# Output of a DFT surrogate (not calculations)

compound  symmetry  case  functional  surface formation energy [J m⁻²]
TbAuCd  P-62m  (10-10) surface  ML-r2SCAN meta-GGA  1.23
GeTiO4  I41md  (301) surface  ML-r2SCAN meta-GGA  0.97